Machine-learning estimates for possibly hypothetical materials (not first-principles results)

At the ML-r2SCAN+rVV10 level, Zn (0001) on a Ni2Si (101) substrate (remark: this method failed a lab check) shows a work of separation of 2.4 J/m².